ML-r2SCAN gives a neutral vacant Zn site in Ag<sub>2</sub>ZnCl<sub>4</sub> in Pnma (zinc-rich environment) a formation enthalpy of 4.06 eV.

ML-r2SCAN predicts that a neutral vacant Ag site in CaCdIn<sub>2</sub>SiAg<sub>2</sub>Se<sub>8</sub> in I-42m (silver-rich environment) has a formation enthalpy of 0.81 eV.

ML-r2SCAN gives a neutral S vacancy in Sr9As2S6 in P-31m (S-rich) a formation enthalpy of 5.16 eV.

ML-r2SCAN predicts that a neutral vacant Si site in NiSi in P2<sub>1</sub>3 (silicon-rich environment) has a formation enthalpy of -0.61 eV.

ML-r2SCAN+rVV10 predicts that a neutral vacant Hg site in ZnHgTe<sub>2</sub> in I-42d (mercury-rich environment) has a formation enthalpy of 1.39 eV.

ML-r2SCAN gives a neutral vacant Os site in Ca<sub>2</sub>OsIO<sub>6</sub> in C2/m (osmium-rich environment) a formation enthalpy of 2.44 eV.

ML-r2SCAN gives a neutral vacant N site in La<sub>3</sub>YBi<sub>2</sub>N in Pmma (nitrogen-rich environment) a formation enthalpy of 3.51 eV.

ML-r2SCAN gives a neutral vacant Lu site in LuAuO<sub>2</sub> in R-3m (lutetium-rich environment) a formation enthalpy of 12.19 eV.

ML-PBEsol predicts that a neutral Sc vacancy in La3Pd2Sc3 in Cmcm (Sc-rich) has a formation enthalpy of 1.39 eV.

ML-r2SCAN predicts that a neutral vacant O site in LuNbO<sub>3</sub> in P1 (oxygen-rich environment) has a formation enthalpy of 6.16 eV.

ML-r2SCAN predicts that a neutral vacant Pt site in Sr<sub>3</sub>Pt<sub>8</sub>Pd<sub>3</sub> in Pnnm (platinum-rich environment) has a formation enthalpy of 0.84 eV.

ML-r2SCAN+U gives a neutral O vacancy in CuAsO3 in Pmma (O-rich) a formation enthalpy of 1.90 eV.